lanthanum yttrium oxide (LaY₇O₁₂) (C2/c), point defect Ca_La by ML-HSE06 (remark: further charges may be stable) -> acceptor ionization energy (0/-) 0.7 eV
indium oxide (In₂O₃) (Ia-3), point defect Mg_In by ML-r2SCAN (remark: further charges may be stable) -> acceptor ionization energy (0/-) 0.9 eV
zinc beryllium oxide (Zn₂BeO₃) (P2₁/c), point defect Mg_Be by ML-r2SCAN with HSE06 band edges (remark: further charges may be stable) -> acceptor ionization energy (0/-) 4.3 eV
BaSbO₂Cl (Cmcm), point defect C_Sb by ML-DD-RSH-CAM (remark: further charges may be stable) -> acceptor ionization energy (0/-) 2.6 eV
Bi₂DyO₄Br (P4/mmm), point defect Ca_Bi by ML-r2SCAN with HSE06 band edges (remark: further charges may be stable; 4f levels left out) -> acceptor ionization energy (0/-) 0.3 eV
CuAlSnSe4 (I-4), Ru on Sn's site by ML-r2SCAN+rVV10 with HSE06 band edges (remark: further charges may be stable) -> acceptor ionization energy (0/-) 1.1 eV
zinc oxide (ZnO) (P6₃mc), point defect La_Zn by ML-PBE0 (remark: further charges may be stable) -> acceptor ionization energy (0/-) 3.6 eV
Ga₄HgAs₄Se (R3m), point defect Cu_Hg by ML-DD-RSH-CAM (remark: further charges may be stable) -> acceptor ionization energy (0/-) 0.2 eV
Y2GeSe4 (Fd-3m), Ge on Se's site by ML-HSE06 (remark: further charges may be stable) -> acceptor ionization energy (0/-) 0.8 eV
CrAsO₄ (P3₁21), point defect C_As by ML-HSE06 (remark: further charges may be stable) -> acceptor ionization energy (0/-) 1.6 eV
In₃AsSe₃ (Cm), point defect C_Se by ML-r2SCAN+rVV10 with HSE06 band edges (remark: further charges may be stable) -> acceptor ionization energy (0/-) 0.5 eV
yttrium aluminum nitride (YAl₃N₄) (Cm), point defect Si_N by ML-HSE06 (remark: further charges may be stable) -> acceptor ionization energy (0/-) 2.1 eV